Rough figures, taken from calculations and perturbed at random

approximate HSE06 predicts that the Hf_Si-N_O pair in α-quartz SiO2 has a complex binding energy with E_F at the conduction band's bottom of -0.2 eV. approximate HSE06 gives interstitial K atoms [+1] in MoS2 (bulk 2H) (remark: r2SCAN's barrier changed by -0.35 eV from the smaller supercell to the larger, so it may not be converged in the cell's size) a rate-limiting migration barrier (within the (0 0 1) plane) of 1.57 eV. approximate HSE06 predicts that the Si monovacancy adjacent to the O vacancy in hafnon, HfSiO4 (remark: the host may rearrange around v_O–v_Si(+1); v_O–v_Si can rearrange into a lower defect; v_Si can rearrange into a lower defect) has a defect-pair binding energy for v_O(+2) + v_Si(-1) → v_O–v_Si(+1) of 3.62 eV. approximate HSE06 predicts that a single Au atom replacing Si as a nearest neighbour of the Ge-on-Si substitution in silicon has a binding energy associated with Au_Si(0) + Ge_Si(0) → Au_Si–Ge_Si(0) of -0.24 eV. approximate HSE06 gives the first-neighbour pair formed by the N-on-Se substitution and Ta occupying one W site in bulk 2H-WSe2 a E_B (neutral) of 0.68 eV. approximate r2SCAN predicts that interstitially diffusing Sb, q = +1 in zinc-blende ZnSe has a kinetic barrier to long-range diffusion (in all three dimensions) of 0.67 eV. approximate HSE06 predicts that W on the Hf sublattice directly beside Si occupying one Hf site in HfZrO4 (Pc) (an ordered alloy) has a +2/+1 level relative to the VBM of 3.09 eV. approximate HSE06 gives a nearest-neighbor pair of Zr in place of one Sc atom and a F_O substitution in cubic Sc2O3 (Ia-3) a transition level above valence band (-1/-2) of 5.04 eV. approximate HSE06 predicts that Zn on Ga's site next to interstitial F in wurtzite GaN (remark: Zn_Ga–F_i can rearrange into a lower defect; F_i can rearrange into a lower defect) has a binding energy (positive if they attract) (Fermi level at the conduction band's bottom) of -0.88 eV. approximate HSE06 predicts that a nitrogen interstitial in w-AlN has a -1/-3 thermodynamic level (from VBM) of 4.97 eV. approximate HSE06 gives the F_O-Sr_Zr complex in m-ZrO2 (remark: the host may rearrange around F_O–Sr_Zr(+1)) a ε(+1/-1) referenced to the valence band edge of 1.3 eV. approximate r2SCAN predicts that interstitial La with charge +3 in CaF2 (fluorite-type) has a kinetic barrier to long-range diffusion (in all three dimensions) of 2.74 eV. approximate HSE06 gives a vacancy of O next to a vacancy of Y in cubic Y2O3 (Ia-3) a charge transition level (-2/-3) below the conduction band minimum of 0.22 eV. approximate HSE06 predicts that Ge_int carrying total charge +2 in CdTe (zinc-blende) has a hopping barrier for long-range diffusion (in all three dimensions) of 1.07 eV. approximate HSE06 gives a Mg_Ga substitution next to zinc on the gallium site in zinc-blende GaAs (remark: Mg_Ga–Zn_Ga(-1) may not be converged) a binding energy of the complex formed via Mg_Ga(-1) + Zn_Ga(-1) + h⁺ → Mg_Ga–Zn_Ga(-1) of -0.3 eV. approximate HSE06 gives substitutional In on the Sn site adjacent to a vacancy on the O sublattice in rutile SnO2 a binding energy of the +1 complex of 1.2 eV. approximate HSE06 predicts that B substituting for N and the Mg-on-B substitution side by side in bulk hexagonal BN has a thermodynamic charge transition level (+2/+1) from the valence band of 1.54 eV. approximate HSE06 predicts that the Ta_Hf-N_i complex in m-HfO2 (remark: Ta_Hf–N_i can rearrange into a lower defect; N_i can rearrange into a lower defect) has a neutral complex dissociation energy of 2.17 eV. approximate HSE06 predicts that B on the Ge site next to interstitial H in SiGe, ordered as zinc blende (the real alloy is random) has a 0/-2 ionization level above the VBM of 1.15 eV. approximate HSE06 predicts that the O monovacancy and the F_O substitutional defect side by side in cubic In2O3 has a neutral complex dissociation energy of 0.21 eV. approximate HSE06 gives the nearest-neighbour configuration of a single B vacancy and Si occupying one As site in cubic BAs (F-43m) a fixed-charge binding energy for Si_As(-1) + v_B(0) → Si_As–v_B(-1) of 0.3 eV. approximate HSE06 predicts that substitutional fluorine on the oxygen sublattice next to nitrogen on the oxygen site in orthorhombic Si2N2O has a binding energy of the complex formed via F_O(+1) + N_O(0) → F_O–N_O(+1) of 0.2 eV. approximate HSE06 gives a single In vacancy adjacent to the Zn-on-Ga substitution in CuAu-I ordered InGaAs2 (P-4m2) (an ordered alloy) (remark: Zn_Ga–v_In(0) can rearrange into a lower defect; the host may rearrange around Zn_Ga–v_In(0); the host may rearrange around Zn_Ga–v_In(-2); at or just beyond a band edge in HSE06) a (0/-2) level measured from the valence band maximum of 0.59 eV. approximate r2SCAN gives the Pd_Ni–V_Ni complex in Ni (Fm-3m) (fcc) a migration barrier (in all three dimensions) of 1.19 eV. approximate HSE06 predicts that the C_S-Re_W pair in bulk 2H-WS2 (remark: the donor level of Re_W is probably too deep) has a binding energy (Fermi level at the valence band's top) of 0.21 eV. approximate HSE06 gives the Mg_Ti-Mg_Ti pair in tetragonal SrTiO3 (remark: sensitive to the host's soft mode; the perfect host can distort, which the reference lacks; the host may rearrange around Mg_Ti–Mg_Ti(0); the host may rearrange around Mg_Ti(0)) a binding energy (positive if they attract) (between neutral defects) of -0.03 eV. approximate HSE06 gives the B_C-V_C complex in 4H-SiC a binding energy for all-neutral constituents of 2.03 eV. approximate r2SCAN predicts that interstitial Hf diffusion in BeO (P63mc) (wurtzite, charge +2) has a migration barrier (within the (0 0 1) plane) of 1.64 eV. approximate HSE06 gives Al substituting for Ga next to substitutional N on the O sublattice in β-Ga2O3 a charge transition level (+1/0) below the conduction band minimum of 2.27 eV. approximate HSE06 predicts that the 1NN complex of an empty O lattice site with substitutional Al on the Ti site in anatase TiO2 has a binding energy (positive if they attract) (Al_Ti(-1) + v_O(+2) → Al_Ti–v_O(+1)) of 0.51 eV. approximate HSE06 gives a complex of N on the O site and W in place of one In atom in crystalline InGaZnO4, with Ga and Zn ordered in rows a binding energy of the pair in charge state +2 of 1.2 eV. approximate r2SCAN gives the 0 state of mobile interstitial Cr in SnO (P4/nmm) (tetragonal, unpaired electrons: 2) (remark: At the lowest form or the saddle a carrier is only weakly bound, and spreads over much of the supercell; If the spin changes on the way, to 4 unpaired electrons, the barrier in r2SCAN in the smaller cell could be as low as 1.52 eV) a migration enthalpy (within the (0 0 1) plane) of 2.37 eV.